Rough figures, taken from calculations and perturbed at random

Compound  Symmetry  Case  Functional  Remark  Result
h-boron nitride  P63/mmc  Be–Si complex (BeB–SiB)  approximate HSE06  -  E_b for Fermi level in the middle of the gap (energy cost of separating the pair) 1.27 eV
zincblende Si0.5Ge0.5  -  Ga–F complex (Ga_Si–F_i), chemically ordered alloy  approximate HSE06  Ga_Si–F_i(0) can rearrange into a lower defect; Ga_Si–F_i can rearrange into a lower defect; F_i(+1) can rearrange into a lower defect; F_i can rearrange into a lower defect  E_b for Fermi level at the valence band maximum (energy cost of separating the pair) 0.44 eV
ZrSiO4  I41/amd  vacancy of O next to a vacancy of Si  approximate HSE06  v_O–v_Si can rearrange into a lower defect; v_Si(0) can rearrange into a lower defect; the host may rearrange around v_Si(0); v_Si can rearrange into a lower defect  E_b for neutral pair from neutral constituents (energy cost of separating the pair) 5.8 eV
anatase TiO2  I41/amd  Y on Ti's site next to Y on Ti's site  approximate HSE06  the host may rearrange around Y_Ti–Y_Ti(+2); the host may rearrange around Y_Ti(+1)  E_b for Y_Ti¹⁺ + Y_Ti¹⁺ ⇌ (Y_Ti–Y_Ti)²⁺ (energy cost of separating the pair) -0.11 eV
monoclinic ZrO2  P21/c  C on O's site next to La on Zr's site  approximate HSE06  -  E_b for C_O²⁻ + La_Zr¹⁻ ⇌ (C_O–La_Zr)³⁻ (energy cost of separating the pair) -0.36 eV
c-silicon  -  Pt–Li complex (Pt_Si–Li_i)  approximate HSE06  -  E_b for Pt_Si⁰ + Li_i¹⁺ ⇌ (Pt_Si–Li_i)¹⁺ (energy cost of separating the pair) 0.24 eV
rhombohedral LaAlO3  R-3c  F on O's site next to F on O's site  approximate HSE06  -  E_b for F_O¹⁺ + F_O¹⁺ ⇌ (F_O–F_O)²⁺ (energy cost of separating the pair) -0.3 eV
m-hafnium oxide  -  In–Y complex (InHf–YHf)  approximate HSE06  -  E_b for In_Hf¹⁻ + Y_Hf¹⁻ ⇌ (In_Hf–Y_Hf)²⁻ (energy cost of separating the pair) 0.19 eV
beta-gallium oxide  -  Cl–Cl complex (ClO–ClO)  approximate HSE06  -  E_b for Cl_O¹⁺ + Cl_O¹⁺ ⇌ (Cl_O–Cl_O)²⁺ (energy cost of separating the pair) -0.79 eV
zincite (zinc oxide)  -  Mg–S complex (MgZn–SO)  approximate HSE06  the host may rearrange around S_O(+2)  E_b for Mg_Zn⁰ + S_O²⁺ ⇌ (Mg_Zn–S_O)²⁺ (energy cost of separating the pair) -0.59 eV
zincblende aluminum arsenide  F-43m  C–vacancy complex (CAs–VAl)  approximate HSE06  C_As–v_Al(0) can rearrange into a lower defect; C_As–v_Al can rearrange into a lower defect; v_Al(+1) can rearrange into a lower defect; v_Al can rearrange into a lower defect  E_b for C_As¹⁻ + V_Al¹⁺ ⇌ (C_As–V_Al)⁰ (energy cost of separating the pair) 0.03 eV
wurtzite aluminum nitride  P63mc  Li–vacancy complex (LiAl–VN)  approximate HSE06  -  E_b for neutral pair from neutral constituents (energy cost of separating the pair) 5.66 eV